Surrogate-model predictions

Calculations on diffusing As interstitials, q = -1 in 4H-SiC with ML-HSE06 yield a kinetic barrier to long-range diffusion of 1.95 eV.